Approximate values from a learned model for real and hypothetical materials:

ML-DFT (r2SCAN) gives SrRhPdSn$_2$ (space group I-4m2) a plasma energy ħω_p of 4.55 eV.
ML-DFT (r2SCAN) gives Ti$_5$NbGa$_6$ (space group Cm) a plasma energy ħω_p of 2.92 eV.
ML-DFT (r2SCAN) gives Ca3B (space group P-6m2) a plasma energy ħω_p of 3.35 eV.
ML-r2SCAN+rVV10 gives Pd$_2$TlH (space group I-4m2) a plasma energy ħω_p of 5.46 eV.